At the ML-DD-RSH-CAM level, K$_{10}$Be$_{4}$O$_{9}$ (#2) shows a predicted band gap E$_{g}$ of 6.43 eV.
At the ML-HSE06 level, NaScB4H16 (Cmcm) shows a predicted band gap E$_{g}$ of 6.46 eV.
According to ML-HSE06 with spin-orbit coupling, Ga$_{4}$SnSb$_{2}$Te (#121) has a predicted band gap E$_{g}$ of 0.58 eV.
At the ML-HSE06 level, BaLiYTe2Se (P-1) shows a predicted band gap E$_{g}$ of 1.83 eV.
According to ML-HSE06, LaAlGe3 (P4/mmm) has a predicted band gap E$_{g}$ of 0.00 eV.
At the ML-HSE06 level, ZnC$_{4}$N$_{2}$S$_{4}$O$_{8}$F$_{12}$ (#2) shows a predicted band gap E$_{g}$ of 7.52 eV.
According to ML-HSE06, Ti$_{2}$(SeO$_{3}$)$_{2}$·Sr$_{2}$O (#14) has a predicted band gap E$_{g}$ of 3.05 eV.
At the ML-HSE06 level, Ag3RuBr2F6 (C2/m) shows a predicted band gap E$_{g}$ of 0.94 eV.
According to ML-HSE06, CuZnMgSi$_{4}$BN$_{8}$ (#31) has a predicted band gap E$_{g}$ of 3.81 eV.
At the ML-HSE06 level, Pt$_{2}$CrGa (#139) shows a predicted band gap E$_{g}$ of 0.00 eV.
According to ML-HSE06, Ag3BrCl3 (P21/m) has a predicted band gap E$_{g}$ of 0.00 eV.
At the ML-G0W0 with spin-orbit coupling level, Nb$_{2}$O$_{5}$ (#119) shows a predicted band gap E$_{g}$ of 3.40 eV.
At the ML-HSE06 level, AuAsSe (#62) shows a predicted band gap E$_{g}$ of 0.00 eV.
At the ML-HSE06 level, Sr$_{2}$In$_{2}$Cu$_{3}$GaO$_{10}$ (#55) shows a predicted band gap E$_{g}$ of 1.24 eV.
According to ML-HSE06, Sr$_{3}$Ir$_{2}$O$_{7}$ (#164) has a predicted band gap E$_{g}$ of 0.00 eV.
At the ML-HSE06 level, C$_{12}$H$_{36}$AgBiBr$_{12}$N$_{4}$ (#2) shows a predicted band gap E$_{g}$ of 3.41 eV.
According to ML-HSE06, In4Sb2S9 (P-3c1) has a predicted band gap E$_{g}$ of 1.38 eV.
According to ML-HSE06, Hg4Au4I3Br2Cl3 (I-42m) has a predicted band gap E$_{g}$ of 2.16 eV.
At the ML-DD-RSH-CAM level, Mg$_{5}$Ga$_{6}$O$_{14}$ (#215) shows a predicted band gap E$_{g}$ of 6.59 eV.
According to ML-HSE06, Ni$_{6}$W$_{2}$O$_{15}$ (#42) has a predicted band gap E$_{g}$ of 1.50 eV.
At the ML-GW (G₀W₀@HSE06) level, Hg2As3P (Pc) shows a predicted band gap E$_{g}$ of 0.77 eV.
According to ML-HSE06, Cu2InSe3 (Cc) has a predicted band gap E$_{g}$ of 0.00 eV.
According to ML-HSE06, Ra2InO3I (P4/nmm) has a predicted band gap E$_{g}$ of 2.61 eV.
At the ML-GW (G₀W₀@r²SCAN) level, IrSiSe$_{3}$ (#148) shows a predicted band gap E$_{g}$ of 1.60 eV.
At the ML-HSE06 level, Rh2Pt6Zn (C2/m) shows a predicted band gap E$_{g}$ of 0.00 eV.
At the ML-HSE06 level, KNaZn$_{2}$(GdO$_{3}$)$_{2}$ (#143) shows a predicted band gap E$_{g}$ of 4.06 eV.
At the ML-HSE06 level, Na$_{2}$Ag$_{2}$ThTe$_{4}$ (#12) shows a predicted band gap E$_{g}$ of 1.28 eV.
According to ML-DD-RSH-CAM with spin-orbit coupling, RbCuS$_{4}$ (#19) has a predicted band gap E$_{g}$ of 3.62 eV.
At the ML-G0W0 with spin-orbit coupling level, Sc5PtHg4Si10P20 (I-4) shows a predicted band gap E$_{g}$ of 0.58 eV.
At the ML-HSE06 level, Ce$_{3}$NpU$_{4}$I$_{18}$Br$_{6}$ (#14) shows a predicted band gap E$_{g}$ of 2.34 eV.
At the ML-HSE06 level, Cs$_{5}$YW$_{4}$O$_{16}$ (#88) shows a predicted band gap E$_{g}$ of 6.28 eV.
At the ML-HSE06 level, Ba$_{5}$Si$_{5}$O$_{14}$ (#164) shows a predicted band gap E$_{g}$ of 3.70 eV.